Machine-learning estimates, not calculations

| Crystal | Symmetry | Case | Functional | Result |
|---|---|---|---|---|
| 4H-SiC | - | copper–hydrogen complex (Cu_{i}–H_{i}) | ML-HSE | binding energy (positive if they attract) (Cu_i(+1) + H_i(+1) → Cu_i–H_i(+2)) -0.07 eV |
| Si2N2O | Cmc21 | lithium–potassium complex (Li_{Si}–K_{i}) | surrogate HSE | binding energy (positive if they attract) (Li_Si(0) + K_i(+1) → Li_Si–K_i(+1)) 1.25 eV |
| θ-Al2O3 | C2/m | hafnium–zinc complex (Hf_{Al}–Zn_{Al}) | ML-HSE | binding energy (positive if they attract) (between neutral defects) 5.36 eV |
| diamond (C) | - | chlorine–nitrogen complex (Cl_{i}–N_{i}) | estimated HSE | binding energy (positive if they attract) (Cl_i(0) + N_i(0) → Cl_i–N_i(0)) 4.12 eV |
| m-HfO2 | - | aluminum–iron complex (Al_{Hf}–Fe_{Hf}) | estimated HSE | binding energy (positive if they attract) (Al_Hf(0) + Fe_Hf(0) → Al_Hf–Fe_Hf(0)) 0.67 eV |
| zincblende GaAs | - | chlorine–oxygen complex (Cl_{As}–O_{As}) | ML-HSE | binding energy (positive if they attract) (Fermi level at the conduction band's bottom) 0.67 eV |
| HfZrO4 | Pc | Ag on Hf's site next to a vacancy of O, an ordered alloy | surrogate HSE | binding energy (positive if they attract) (between neutral defects) 7.03 eV |
| beta-Ga2O3 | C2/m | calcium–cobalt complex (Ca_{Ga}–Co_{i}) | estimated HSE | binding energy (positive if they attract) (Ca_Ga(-1) + Co_i(+2) → Ca_Ga–Co_i(+1)) 0.99 eV |
| zincblende ZnS | - | tin–vacancy complex (Sn_{Zn}–V_{Zn}) | ML-predicted HSE | binding energy (positive if they attract) (Fermi level at the conduction band's bottom) 0.33 eV |
| HfSiO4 | I41/amd | Sb on Hf's site next to Ti on Hf's site | ML-HSE | binding energy (positive if they attract) (Sb_Hf(-1) + Ti_Hf(-1) → Sb_Hf–Ti_Hf(-2)) -0.09 eV |
| zincblende Si0.5Ge0.5 | - | phosphorus–selenium complex (P_{Si}–Se_{Ge}), alloy with ordered site occupancy | surrogate HSE | binding energy (positive if they attract) (Fermi level at the valence band's top) -0.7 eV |
| wurtzite AlN | P63mc | Hf on Al's site next to Mo on Al's site | estimated HSE | binding energy (positive if they attract) (Fermi level at mid-gap) -0.22 eV |
| cubic Y2O3 | Ia-3 | interstitial H next to interstitial vanadium (V, which isn't a vacancy) | ML-estimated HSE | binding energy (positive if they attract) (Fermi level at the conduction band's bottom) -0.01 eV |
| β-Si3N4 | P63/m | Zr on Si's site next to interstitial H | ML-estimated HSE | binding energy (positive if they attract) (Fermi level at the valence band's top) 0.31 eV |
| bixbyite In2O3 | Ia-3 | S on O's site next to interstitial F | surrogate HSE | binding energy (positive if they attract) (S_O(+6) + F_i(-1) → S_O–F_i(+5)) 2.42 eV |
| wurtzite GaN | - | vacancy–beryllium complex (V_{Ga}–Be_{i}) | estimated HSE | binding energy (positive if they attract) (v_Ga(-3) + Be_i(+2) → v_Ga–Be_i(-1)) 5.42 eV |
| anatase (TiO2) | - | beryllium–nitrogen complex (Be_{Ti}–N_{O}) | ML-estimated HSE | binding energy (positive if they attract) (Be_Ti(-2) + N_O(+5) → Be_Ti–N_O(+3)) 2.8 eV |
| ZnGaInO4 | P2/m | magnesium–scandium complex (Mg_{In}–Sc_{Ga}), alloy with ordered site occupancy | ML-predicted HSE | binding energy (positive if they attract) (between neutral defects) 0.04 eV |
| rutile SnO2 | - | gallium–lithium complex (Ga_{Sn}–Li_{Sn}) | ML-HSE | binding energy (positive if they attract) (Ga_Sn(-1) + Li_Sn(-1) → Ga_Sn–Li_Sn(-2)) 0.35 eV |
| diamond cubic Si | Fd-3m | F on Si's site next to interstitial C | ML-HSE | binding energy (positive if they attract) (F_Si(+1) + C_i(0) → F_Si–C_i(+1)) 3.3 eV |
| tetragonal SnO | - | aluminum–lanthanum complex (Al_{Sn}–La_{Sn}) | estimated HSE | binding energy (positive if they attract) (Fermi level at the valence band's top) 0.01 eV |
| rutile GeO2 | P42/mnm | Hf on Ge's site next to Zr on Ge's site | ML-predicted HSE | binding energy (positive if they attract) (between neutral defects) 0.1 eV |
| cubic InP | F-43m | gallium–yttrium complex (Ga_{P}–Y_{In}) | estimated HSE | binding energy (positive if they attract) (Ga_P(+4) + Y_In(0) → Ga_P–Y_In(+4)) 0.19 eV |
| α-quartz SiO2 | P3221 | barium–phosphorus complex (Ba_{Si}–P_{O}) | estimated HSE | binding energy (positive if they attract) (Fermi level at mid-gap) 3.43 eV |
| monoclinic ZrO2 | P21/c | scandium–tin complex (Sc_{Zr}–Sn_{Zr}) | ML-estimated HSE | binding energy (positive if they attract) (Sc_Zr(-1) + Sn_Zr(0) → Sc_Zr–Sn_Zr(-1)) 0.05 eV |
| hexagonal La2O3 | - | scandium–oxygen complex (Sc_{La}–O_{i}) | ML-predicted HSE | binding energy (positive if they attract) (between neutral defects) 0.27 eV |
| wurtzite ZnO | P63mc | nitrogen–copper complex (N_{O}–Cu_{i}) | ML-estimated HSE | binding energy (positive if they attract) (N_O(0) + Cu_i(+2) → N_O–Cu_i(+2)) 0.42 eV |
| ZrSiO4 | I41/amd | Cd on Si's site next to Ga on O's site | ML-predicted HSE | binding energy (positive if they attract) (Cd_Si(-2) + Ga_O(-2) → Cd_Si–Ga_O(-4)) -1.25 eV |
| zinc-blende GaSb | F-43m | F on Sb's site next to Nb on Ga's site | surrogate HSE | binding energy (positive if they attract) (F_Sb(+2) + Nb_Ga(0) → F_Sb–Nb_Ga(+2)) 0.47 eV |